Read every value below as a machine-learned estimate of what the stated method would give, not as a calculation or measurement. Some random noise has been added.

Within estimated hybrid DFT (HSE06), the binding energy E_b for neutral defects (> 0 is attractive) for a complex of Te replacing O and a W interstitial defect in beta-gallium(III) oxide (C2/m) comes to about -0.2 eV.
We report the estimated hybrid DFT (HSE06) binding energy of the complex (positive means attraction) for neutral defects for the Te-Ni pair (TeO–NiZr) in zirconium orthosilicate (I4_1/amd) as 4.34 eV.
We report the estimated hybrid DFT (HSE06) association energy (neutral pair from neutral constituents, positive means attraction) for a vacancy of O next to Zn on Ti's site in rutile TiO2 (P42/mnm) as about 3.7 eV.
Estimated binding energy (positive if they attract) (between neutral defects) for the complex formed by Sb-site As and Cr in an interstitial position in GaSb-I (estimated hybrid DFT (HSE06)): 0.4 eV.
Estimated hybrid DFT (HSE06) puts the pair binding energy (neutral pair from neutral constituents, isolated defects minus complex) for Au on Sc's site next to Si on O's site in cubic Sc2O3 (Ia-3) at 3.81 eV.
With estimated hybrid DFT (HSE06), the E_b for neutral pair from neutral constituents (positive if bound) for C on O's site next to interstitial Pd in rutile TiO2 (P42/mnm) is 2.8 eV.
